formula	symmetry	system	method	remark	result
Ag (001)/B-terminated aluminium diboride-structured TiB2 (0001) stack	-	-	ML-r²SCAN+rVV10	this method failed a lab check	W_sep 2.81 J/m²
amorphous Ge0.18Sb0.23Te0.4Se0.19	-	-	ML-r²SCAN+rVV10	a learned potential made the glass	Young's modulus (Y) 21.2 GPa
Hf2ZrNbO	P4/mmm	-	ML-HSE06 hybrid DFT	-	estimated band gap Eg 0.00 eV
V9Hg2B16	R-3m	-	ML-r2SCAN meta-GGA	-	intrinsic resistivity at 300 K 20.9 μΩ·cm
SrPd(SO4)2	R-3	-	ML-r2SCAN meta-GGA	-	electronic part of the relative permittivity (εel) 3.38
amorphous Sb0.34Te0.27S0.39	-	-	ML-HSE06 hybrid DFT	a learned potential made the glass	estimated band gap excluding tail states 1.55 eV
Ag2Ta2O3F6	P3_121	-	ML-r2SCAN meta-GGA	-	electron effective mass m* 1.18 m0
Ca2Y2CuBSe6	P2_12_12_1	Mg_Cu center	ML-HSE06 hybrid DFT	further charges may be stable	E(+1/0) - E_VBM 1.99 eV
MnW2S6	P-3m1	-	ML-r²SCAN+U+rVV10 and HSE06	-	static dielectric constant κ 12.8
Li2Se	Fm-3m	H_i center	ML-r²SCAN+rVV10 with HSE06 band edges	further charges may be stable	E(+1/0) - E_VBM 1.86 eV
PGa2	C2/m	-	ML-r2SCAN meta-GGA	-	estimated band gap Eg 0.00 eV
Y3SnS8	R-3	-	ML-r²SCAN+rVV10	-	estimated band gap Eg 0.00 eV
amorphous B65Ni35 oxynitride with 7% N	-	-	ML-r²SCAN with HSE06's shift	a learned potential made the glass; this method failed a lab check	estimated Tauc optical gap 4.93 eV
I4/mcm Ta2Si(112) on I41/amd Mo2N(001)	-	-	ML-r²SCAN+rVV10	this method failed a lab check	W_sep 4.10 J/m²
Tl3Sn2H3F14(1 1 0) surface	P-4m2	from the bulk band edges	ML-HSE06 hybrid DFT	-	E_vac − E_VBM 8.75 eV
Ra2ZnS3	Pnma	V_S[0] center, S-rich limit	ML-r2SCAN meta-GGA	-	ΔEf 3.74 eV
HfZr3Mn2In2	Imm2	-	ML-r2SCAN meta-GGA	-	estimated band gap Eg 0.00 eV
PbHfO3/KTaO3 heterojunction, coherently strained to (001)-oriented PrScO3	-	-	an ML model of a dielectric-dependent hybrid + spin-orbit coupling	this method failed a lab check	conduction band offset ΔEc (positive if lower in PbHfO3) -0.50 eV
amorphous ZrHfOxNy (Zr:Hf = 89:11, O:N = 68:32)	-	-	ML-r2SCAN meta-GGA	a learned potential made the glass	ε(0) 27.7
ScHfPt4In2	P-6m2	-	ML-r²SCAN, quasi-harmonic to first order	-	mean linear thermal expansion coefficient at 300 K from r2SCAN 10.1 10⁻⁶/K
La3As2Te	P63/mmc	-	ML-PBEsol + spin-orbit coupling	-	intrinsic resistivity at 300 K 31.0 μΩ·cm
film of Au (111) on CuScO2 (11-20)	-	-	ML-r²SCAN+rVV10 with HSE06 band edges	this method failed a lab check	electron Schottky barrier 2.66 eV
amorphous Si0.38Al0.27Ga0.26Hf0.09O1.735	-	-	ML-r²SCAN+rVV10	a learned potential made the glass	per-atom formation energy -2.83 eV/atom
Ti23MoN25Cl12F11	Pmm2	-	ML-HSE06 hybrid DFT	-	estimated band gap Eg 1.28 eV